# Learned estimates of DFT results for materials that may not exist (not first-principles results)

## W3Mg/amorphous SiO2 interface
ML-DFT (r2SCAN) results
remark: a learned potential made the glass
unrelaxed work of separation: 1.58 J/m²

## RbOH·H2O in Cmc2_1, no. 36, Ba substitutional on Rb
ML-r²SCAN with HSE06 band edges results
remark: further charges may be stable
transition level above valence band (+1/0): 6.05 eV

## Si0.62Ba0.32B0.06O0.079N1.047 glass
ML-DFT (r2SCAN) results
remark: a learned potential made the glass
static dielectric constant: 11.6

## Sn2Mg2Sc in Cmcm, no. 63, Mg and Sn on each other's sites, charge: 0
ML-DFT (r2SCAN) results
energy to exchange two nearby atoms: 0.75 eV

## Ca2PtSnO6 in P21/c, Sb on Sn's site
ML-hybrid DFT (HSE06) results
remark: further charges may be stable
transition level above valence band (+1/0): 2.26 eV

## InNi2Sr (0001) in R-3m, no. 166
ML-DFT (r2SCAN) results
surface energy: 0.76 J/m2

## Ga2Te5(101) (I4/m)/SnS(100) (Pnma) heterojunction
ML-r²SCAN+rVV10 with HSE06 band edges results
valence offset (film less substrate): -0.43 eV

## interface of Al0.5625Ga0.4375As with Si0.875Sn0.125 (substrate: Ge(001))
ML-HSE06 + SOC results
remark: this method failed a lab check
hole barrier from the first layer into the second: -0.40 eV